Machine-learning estimates, not calculations

ML-estimated HSE06 predicts that a pair made of Zr substituting for Hf and a vanadium interstitial defect in m-hafnium(IV) oxide has an association energy (positive = bound) for neutral pair from neutral constituents of 0.12 eV. ML-estimated HSE06 gives the F-on-O substitution adjacent to one Li atom in an interstitial position in alpha-quartz SiO2 a binding energy (Fermi level at the valence band's top) of -1.11 eV.